Estimated by a model fitted to DFT

Crystal & Functional & Work of separation [J m⁻²] \\
\hline
zinc-blende AlSb(110) on cubic PbS(110) & surrogate r2SCAN+rVV10 & 1.15 \\
Pm-3m HoTl(110) on Pnma Ni2Ge(001) & surrogate r2SCAN+rVV10 & 3.54 \\